# ML estimates for possibly hypothetical materials

Calculations on Sr3CaAs2N in Immm with ML-r2SCAN+rVV10 yield a resistivity times mean free path of 40.2 ×10⁻¹⁶ Ω m². With ML-r2SCAN+U, we obtain for LiNiInF6 in P-31c a distance to the next valence band of its spin of 0.000 eV. Calculations on Co6ZrSc5 in Cmmm with ML-r2SCAN meta-GGA yield a universal anisotropy index of 0.029. Calculations on Mn2AuGeCu4 in P2/m with ML-r2SCAN+rVV10 yield a states at Fermi level of 0.323 per eV per atom. Calculations on LaOCl(001) with a Zn(0001) overlayer with ML-r2SCAN+rVV10 (remark: this method failed a lab check) yield a work of adhesion (at most twice the metal's surface energy) of 0.301 J/m². Calculations on Bi4Y3 in I4/mmm with ML-r2SCAN meta-GGA yield a mean interband ε2 from 800 to 2500 nm of 24.1. With ML-r2SCAN meta-GGA, we obtain for Gd2Tm3Co5Ge3Bi2 in R-3m a mean interband ε2 from 800 to 2500 nm of 22.2. Calculations on cubic Ta(110) on a tetragonal Dy2O2Te(101) substrate with ML-r2SCAN+rVV10 yield a shortest distance across of 2.08 Å.